Estimates for ideal, clean interfaces

crystal  functional  remark  W_sep [J/m2]
RuB2(100) (Pmmn) deposited on Ti2GaN(0001) (P63/mmc)  ML-estimated r2SCAN+rVV10  -  5.39
P21/m V2O5(001) on Pnma SrY2O4(100)  ML-estimated r2SCAN+rVV10  -  0.83
RbHoSe2(10-14) (R-3m) deposited on GeTe(11-20) (R3m)  ML-estimated r2SCAN+rVV10  -  0.46
I41md NbP(101) on C2/m TiO(201)  ML-estimated r2SCAN+rVV10  -  2.75
C2/c Ta6S(001) on P2/c ScTaO4(010)  ML-estimated r2SCAN+rVV10  this method failed a lab check: work of separation  1.89
ScB2(0001) (P6/mmm) deposited on SrPd2(100) (Fd-3m)  ML-estimated r2SCAN+rVV10  -  3.49
P63/mcm Zr5Ge3(10-10) on Cmc21 BaZnF4(010)  ML-estimated r2SCAN+rVV10  this method failed a lab check: work of separation  1.1
ScSb(100) (Fm-3m) deposited on ZnS(110) (F-43m)  ML-estimated r2SCAN+rVV10  this method failed a lab check: work of separation  0.37
CoB(210) (Pnma) deposited on ZnS(100) (F-43m)  ML-estimated r2SCAN+rVV10  this method failed a lab check: work of separation  1.34
In(110) (I4/mmm) deposited on ZrTe(11-20) (P-6m2)  ML-estimated r2SCAN+rVV10  -  1.35
SrAg5(0001) (P6/mmm) deposited on CsCuO(110) (Cmcm)  ML-estimated r2SCAN+rVV10  this method failed a lab check: work of separation  0.39
Co(111) (Fm-3m) deposited on K2SO4(001) (Pnma)  ML-estimated r2SCAN+rVV10  this method failed a lab check: work of separation  0.3